Machine-learning estimates, not calculations

Formula & Functional & Remark & Work of separation [J/m²] \\
\hline
R-3m KNdTe2(0001) on P-3m1 Mg3Sb2(10-11) & ML-r2SCAN+rVV10 & - & 0.4 \\
Fm-3m Th(111) on C2/c Ta6S(100) & ML-r2SCAN+rVV10 & - & 2.9 \\
Rh(111) deposited on ScN(001) & ML-r2SCAN+rVV10 & this method failed its lab check & 2.5 \\
Fm-3m Rh2P(110) with a P4/mcc NbTe4(100) overlayer & ML-r2SCAN+rVV10 & - & 1.2 \\
Fm-3m Co2MnAl(100) with a P63/mmc Ti2AlC(0001) overlayer & ML-r2SCAN+rVV10 & - & 4.6 \\
Imm2 Cu2GeTe3(121) with an I4/mmm In(001) overlayer & ML-r2SCAN+rVV10 & - & 0.9 \\
Fm-3m NaCl(100) with a Pna21 ZnCl2(010) overlayer & ML-r2SCAN+rVV10 & - & 0.3 \\
Im-3m Mo(100) with an I41/amd Sn(101) overlayer & ML-r2SCAN+rVV10 & - & 3.9 \\
Cmce Ga(111) with a Pm-3m Cu3Au(110) overlayer & ML-r2SCAN+rVV10 & - & 2.5 \\
Fm-3m Al(111) on Pmn21 Ag3PS4(010) & ML-r2SCAN+rVV10 & this method failed a lab check: work of separation & 0.9 \\
I4/mcm Mo2B(001) on Fm-3m Ir2P(100) & ML-r2SCAN+rVV10 & - & 6.7 \\
Fd-3m NdPt2(111) with a Pm-3m ErMg(111) overlayer & ML-r2SCAN+rVV10 & - & 3.7 \\
I41/amd YSi2(001) on P4/mmm NbRu(101) & ML-r2SCAN+rVV10 & - & 3.6 \\
P-3m1 BaMg2As2(0001) with a R-3m RbLaSe2(11-20) overlayer & ML-r2SCAN+rVV10 & - & 0.6 \\
I41/amd ThCl4(001) with a Fm-3m HoTe(100) overlayer & ML-r2SCAN+rVV10 & this method failed a lab check: work of separation & 0.6 \\
Fm-3m LaH2(110) with a P63/mmc Be(0001) overlayer & ML-r2SCAN+rVV10 & - & 1.7 \\
P3121 IrGe4(0001) on P42/nmc HfO2(101) & ML-r2SCAN+rVV10 & this method failed a lab check: work of separation & 1.1 \\
I4/mmm MoSi2(110) with a P4/mmm FePt(001) overlayer & ML-r2SCAN+rVV10 & - & 4.4 \\
Pnma Sr2Ge(010) with a Fm-3m Mg2Sn(111) overlayer & ML-r2SCAN+rVV10 & - & 1.2 \\
Pm-3m NiAl(111) with a R-3m Ti5Al2C3(0001) overlayer & ML-r2SCAN+rVV10 & - & 4.3 \\
P4/nmm AgLaOS(001) with a P63/mmc Co(10-10) overlayer & ML-r2SCAN+rVV10 & this method failed a lab check: work of separation & 1.7 \\
Fd-3m Ti2C(100) with a Fm-3m HgPo(110) overlayer & ML-r2SCAN+rVV10 & - & 2.2 \\
I4/mmm Y2BiO2(101) with a Fm-3m YPo(100) overlayer & ML-r2SCAN+rVV10 & - & 0.7 \\
I41md NbAs(001) on Fm-3m BaSe(100) & ML-r2SCAN+rVV10 & this method failed a lab check: work of separation & 1.3 \\
Ir(111) deposited on TiAl-terminated Ti3AlN(111) & ML-r2SCAN+rVV10 & this method has passed no lab check, and failed one on pairs that react & 6 \\
Fm-3m Rb2PtCl6(100) with a P42/mnm MgF2(110) overlayer & ML-r2SCAN+rVV10 & - & 0.2 \\
Pm-3m LaSn3(110) with an Im-3m Mo(100) overlayer & ML-r2SCAN+rVV10 & - & 3.2 \\
Pnma GeSe(100) with a P63/mcm Nb5N6(0001) overlayer & ML-r2SCAN+rVV10 & this method failed a lab check: work of separation & 1.8 \\
I-42d CuInS2(103) with a Cmcm ScGe(111) overlayer & ML-r2SCAN+rVV10 & this method failed a lab check: work of separation & 1.7 \\
Pm-3n Mo3Ga(100) on Pnma Co2Si(001) & ML-r2SCAN+rVV10 & - & 4.4 \\
Pmn21 Te2SO7(010) with a P-3m1 Sc2C(01-11) overlayer & ML-r2SCAN+rVV10 & this method failed a lab check: work of separation & 1.4 \\
F-43m InAs(111)A with a P6422 TaSi2(0001) overlayer & ML-r2SCAN+rVV10 & this method failed a lab check: work of separation & 1.7 \\